Predictions of a model fitted to DFT for known or invented materials (not calculations)

We ran ML-r²SCAN on InGeTaO$_{6}$ in P4$_{2}$nm, No. 102 and found that its estimated band gap is 2.96 eV.
We ran ML-r²SCAN on Ba$_{2}$Rh$_{4}$Pd in Ama2, No. 40 and found that its estimated band gap is 0.00 eV.
We ran ML-r²SCAN on Zr$_{2}$MnFeAl$_{2}$ in Pmc2$_{1}$, No. 26 and found that its estimated band gap is 0.00 eV.
When C$_{10}$H$_{10}$N$_{4}$O$_{2}$S$_{2}$ in P-1, No. 2 is calculated with ML-r2SCAN+rVV10, the estimated band gap is 2.77 eV.
We ran ML-r2SCANh on PbGa$_{32}$O$_{47}$ in P1, No. 1 and found that its estimated band gap is 2.01 eV.
When Sr$_{5}$TlPt$_{2}$BrO$_{10}$ in P4/nmm, No. 129 is calculated with ML-r2SCAN+rVV10, the estimated band gap is 0.66 eV.
We ran ML-r2SCAN+rVV10 on V$_{2}$TaS$_{6}$ in C2/m, No. 12 and found that its estimated band gap is 0.00 eV.
We ran ML-r²SCAN on Hf$_{4}$GeN$_{2}$H in Cmcm, No. 63 and found that its estimated band gap is 0.00 eV.